ML estimates for real and hypothetical materials (not calculations).

When amorphous Ag<sub>53</sub>Ge<sub>29</sub>Te<sub>18</sub> is calculated with ML-r2SCAN with HSE06's shift (remark: a learned potential made the glass; this method failed a lab check), the estimated E<sub>g</sub> (Tauc) is 0.8 eV.

When amorphous Ge17Se68S15 is calculated with ML-r2SCAN with HSE06's shift (remark: a learned potential made the glass; this method failed a lab check), the estimated E<sub>g</sub> (Tauc) is 1.8 eV.

When amorphous Te<sub>48</sub>Se<sub>37</sub>Mo<sub>8</sub>In<sub>7</sub> is calculated with ML-r2SCAN with HSE06's shift (remark: a learned potential made the glass; this method failed a lab check), the estimated E<sub>g</sub> (Tauc) is 0.8 eV.

We ran ML-r2SCAN with HSE06's shift on amorphous As24Ge46Se30 (remark: a learned potential made the glass; this method failed a lab check) and found that its estimated E<sub>g</sub> (Tauc) is 0.6 eV.

We ran ML-r2SCAN with HSE06's shift on amorphous TeO<sub>2</sub>-SiO<sub>2</sub> (50 mol% SiO<sub>2</sub>, balance TeO<sub>2</sub>) (remark: a learned potential made the glass; this method failed a lab check) and found that its estimated E<sub>g</sub> (Tauc) is 3.8 eV.

We ran ML-r2SCAN with HSE06's shift on amorphous MgO-B<sub>2</sub>O<sub>3</sub>-SiO<sub>2</sub> (molar ratio 50:19:31) (remark: a learned potential made the glass; this method failed a lab check) and found that its estimated E<sub>g</sub> (Tauc) is 6.3 eV.

When amorphous Mn85Ge15 oxide is calculated with ML-r2SCAN with HSE06's shift (remark: a learned potential made the glass; this method failed a lab check), the estimated E<sub>g</sub> (Tauc) is 3.7 eV.

We ran ML-r2SCAN with HSE06's shift on amorphous La74Ti15Si11 oxide (remark: a learned potential made the glass; this method failed a lab check) and found that its estimated E<sub>g</sub> (Tauc) is 4.8 eV.

We ran ML-r2SCAN with HSE06's shift on amorphous Bi<sub>2</sub>O<sub>3</sub>-PbO-Ta<sub>2</sub>O<sub>5</sub> (19.8 mol% PbO and 9 mol% Ta<sub>2</sub>O<sub>5</sub>, balance Bi<sub>2</sub>O<sub>3</sub>) (remark: a learned potential made the glass; this method failed a lab check) and found that its estimated E<sub>g</sub> (Tauc) is 3.1 eV.

When amorphous Sb20S21Te35Se24 is calculated with ML-r2SCAN with HSE06's shift (remark: a learned potential made the glass; this method failed a lab check), the estimated E<sub>g</sub> (Tauc) is 0.8 eV.

When amorphous HfO<sub>2</sub>-Nb<sub>2</sub>O<sub>5</sub> (molar ratio 85.1:14.9) is calculated with ML-r2SCAN with HSE06's shift (remark: a learned potential made the glass; this method failed a lab check), the estimated E<sub>g</sub> (Tauc) is 4.4 eV.

We ran ML-r2SCAN with HSE06's shift on amorphous La53Al29Sr18 oxynitride with 35% N (remark: a learned potential made the glass; this method failed a lab check) and found that its estimated E<sub>g</sub> (Tauc) is 3.1 eV.

When amorphous Te<sub>57</sub>Se<sub>24</sub>Si<sub>15</sub>Ge<sub>4</sub> is calculated with ML-r2SCAN with HSE06's shift (remark: a learned potential made the glass; this method failed a lab check), the estimated E<sub>g</sub> (Tauc) is 0.8 eV.

When amorphous Ge51Ga7S34Te8 is calculated with ML-r2SCAN with HSE06's shift (remark: a learned potential made the glass; this method failed a lab check), the estimated E<sub>g</sub> (Tauc) is 0.6 eV.

When amorphous Ta<sub>2</sub>O<sub>5</sub>-B<sub>2</sub>O<sub>3</sub> (molar ratio 53:47) is calculated with ML-r2SCAN with HSE06's shift (remark: a learned potential made the glass; this method failed a lab check), the estimated E<sub>g</sub> (Tauc) is 4.9 eV.

When amorphous ZrO<sub>2</sub>-SiO<sub>2</sub>-TiO<sub>2</sub>-HfO<sub>2</sub> (22 mol% SiO<sub>2</sub>, 16 mol% TiO<sub>2</sub> and 14 mol% HfO<sub>2</sub>, balance ZrO<sub>2</sub>) is calculated with ML-r2SCAN with HSE06's shift (remark: a learned potential made the glass; this method failed a lab check), the estimated E<sub>g</sub> (Tauc) is 4.5 eV.

We ran ML-r2SCAN with HSE06's shift on amorphous HfO<sub>2</sub>-SiO<sub>2</sub>-ZrO<sub>2</sub> (32 mol% SiO<sub>2</sub> and 4 mol% ZrO<sub>2</sub>, balance HfO<sub>2</sub>) (remark: a learned potential made the glass; this method failed a lab check) and found that its estimated E<sub>g</sub> (Tauc) is 5.7 eV.

When amorphous TiO<sub>2</sub>-doped Nb<sub>2</sub>O<sub>5</sub> (13.1 mol% TiO<sub>2</sub>) is calculated with ML-r2SCAN with HSE06's shift (remark: a learned potential made the glass; this method failed a lab check), the estimated E<sub>g</sub> (Tauc) is 4.1 eV.

We ran ML-r2SCAN with HSE06's shift on amorphous S<sub>47</sub>Zr<sub>25</sub>Te<sub>23</sub>As<sub>5</sub> (remark: a learned potential made the glass; this method failed a lab check) and found that its estimated E<sub>g</sub> (Tauc) is 1.4 eV.

We ran ML-r2SCAN with HSE06's shift on amorphous ZrO<sub>2</sub>-GeO<sub>2</sub>-Ga<sub>2</sub>O<sub>3</sub>-Nb<sub>2</sub>O<sub>5</sub> (molar ratio 81.1:10.8:4.3:3.8) (remark: a learned potential made the glass; this method failed a lab check) and found that its estimated E<sub>g</sub> (Tauc) is 4.7 eV.

We ran ML-r2SCAN with HSE06's shift on amorphous Sb<sub>38</sub>Te<sub>32</sub>As<sub>22</sub>S<sub>8</sub> (remark: a learned potential made the glass; this method failed a lab check) and found that its estimated E<sub>g</sub> (Tauc) is 0.6 eV.

When amorphous Al36Sn21Te22Se21 is calculated with ML-r2SCAN with HSE06's shift (remark: a learned potential made the glass; this method failed a lab check), the estimated E<sub>g</sub> (Tauc) is 1.1 eV.

We ran ML-r2SCAN with HSE06's shift on amorphous Bi<sub>2</sub>O<sub>3</sub>-TiO<sub>2</sub>-Ta<sub>2</sub>O<sub>5</sub>-SiO<sub>2</sub> (molar ratio 19.7:36.7:16.3:27.2) (remark: a learned potential made the glass; this method failed a lab check) and found that its estimated E<sub>g</sub> (Tauc) is 4.1 eV.

When amorphous Hf57Ti22Pb21 oxide is calculated with ML-r2SCAN with HSE06's shift (remark: a learned potential made the glass; this method failed a lab check), the estimated E<sub>g</sub> (Tauc) is 3.9 eV.

We ran ML-r2SCAN with HSE06's shift on amorphous Se<sub>30</sub>Ge<sub>27</sub>Te<sub>22</sub>In<sub>21</sub> (remark: a learned potential made the glass; this method failed a lab check) and found that its estimated E<sub>g</sub> (Tauc) is 0.6 eV.

We ran ML-r2SCAN with HSE06's shift on amorphous P<sub>2</sub>O<sub>5</sub>-doped SiO<sub>2</sub> (5.3 mol% P<sub>2</sub>O<sub>5</sub>) (remark: a learned potential made the glass; this method failed a lab check) and found that its estimated E<sub>g</sub> (Tauc) is 8.0 eV.

When amorphous Ta<sub>2</sub>O<sub>5</sub>-ZrO<sub>2</sub> (molar ratio 51.5:48.5) is calculated with ML-r2SCAN with HSE06's shift (remark: a learned potential made the glass; this method failed a lab check), the estimated E<sub>g</sub> (Tauc) is 4.7 eV.

When amorphous SiO<sub>2</sub>-Al<sub>2</sub>O<sub>3</sub>-Y<sub>2</sub>O<sub>3</sub>-TiO<sub>2</sub> (molar ratio 73.8:14.3:4.8:7.1) is calculated with ML-r2SCAN with HSE06's shift (remark: a learned potential made the glass; this method failed a lab check), the estimated E<sub>g</sub> (Tauc) is 4.8 eV.

We ran ML-r2SCAN with HSE06's shift on amorphous P<sub>2</sub>O<sub>5</sub>-HfO<sub>2</sub>-TeO<sub>2</sub> (molar ratio 57.5:33.1:9.4) (remark: a learned potential made the glass; this method failed a lab check) and found that its estimated E<sub>g</sub> (Tauc) is 5.6 eV.

When amorphous S<sub>40</sub>Ge<sub>23</sub>As<sub>21</sub>In<sub>16</sub> is calculated with ML-r2SCAN with HSE06's shift (remark: a learned potential made the glass; this method failed a lab check), the estimated E<sub>g</sub> (Tauc) is 1.0 eV.

We ran ML-r2SCAN with HSE06's shift on amorphous Sc<sub>2</sub>O<sub>3</sub>-doped Al<sub>2</sub>O<sub>3</sub> (14 mol% Sc<sub>2</sub>O<sub>3</sub>) (remark: a learned potential made the glass; this method failed a lab check) and found that its estimated E<sub>g</sub> (Tauc) is 6.0 eV.

When amorphous B52Si33Al15 oxynitride with 34% N is calculated with ML-r2SCAN with HSE06's shift (remark: a learned potential made the glass; this method failed a lab check), the estimated E<sub>g</sub> (Tauc) is 5.4 eV.